Sr<sub>2</sub>Mg<sub>18</sub>Zn<sub>7</sub>Sn<sub>3</sub>Bi<sub>4</sub> (P-4m2)
functional: ML-DFT-r2SCAN
mean sound velocity v<sub>m</sub>: 2.6 km/s

Li<sub>2</sub>YTl (F-43m)
functional: ML-DFT-r2SCAN
550 nm reflectance: 52 %

Ni<sub>6</sub>SiO<sub>2</sub> (I4mm)
functional: ML-DFT-r2SCAN
largest atomic magnetic moment: 0.5 μ_B

In3Bi5S4Br6Cl4 (P4/nmm)
functional: ML-r²SCAN shifted to the HSE06 gap + SOC
birefringence (λ = 589 nm): 0.5

Ba6Ca4Si5Se20 (P-4m2)
functional: ML-r²SCAN+rVV10 and r²SCAN
hole effective mass including the polaron correction: 3.2 m_e

Ag<sub>2</sub>InAlO<sub>4</sub> (P-3m1), (11-20) surface
functional: ML-DFT-r2SCAN
direction-averaged surface stress (tensile positive): 1.0 N/m

CuIn<sub>5</sub>S<sub>8</sub> (C2)
functional: ML-r²SCAN+rVV10 and r²SCAN
maximum shear piezoelectric charge constant: 13 pC/N

Mn<sub>2</sub>SiO<sub>6</sub> (Pmma)
functional: ML-DFT-r2SCAN
largest atomic magnetic moment: 2.4 μ_B

BaSr3Mg2In2 (Pmmm)
functional: ML-DFT-r2SCAN
plasmonic FOM (−Re ε/Im ε) at 633 nm: 0.5

Y<sub>2</sub>Mg<sub>3</sub>Ag (R-3m)
functional: ML-DFT-r2SCAN
imaginary permittivity ε″ at 633 nm: 9

ScCa<sub>2</sub>Zn<sub>3</sub> (R-3m)
functional: ML-DFT-r2SCAN
reflectivity at the dip: 46 %

Na<sub>2</sub>Al<sub>2</sub>HgGe<sub>2</sub>Te<sub>8</sub>S (Fdd2), T = 300 K
functional: ML-r²SCAN+rVV10
median τ<sub>ph</sub> (heat carriers): 6 ps

Sr<sub>6</sub>Li<sub>6</sub>Ta<sub>3</sub>N<sub>11</sub> (P-1)
functional: ML-DFT-r2SCAN
P-wave velocity V<sub>P</sub>: 5.2 km/s

CsK<sub>2</sub>N (Fm-3m)
functional: ML-r²SCAN and r²SCAN+rVV10
max. polar LO freq.: 333 cm-1

Ba<sub>9</sub>ThPo<sub>2</sub>S<sub>12</sub> (I4<sub>1</sub>/amd), T = 300 K
functional: ML-r²SCAN+rVV10
percentage of the inverse lifetime of heat-carrying phonons due to four-phonon collisions: 9

Ta<sub>2</sub>FeNiPt<sub>2</sub>Zn<sub>2</sub> (P-4m2)
functional: ML-DFT-r2SCAN
C44: 96 GPa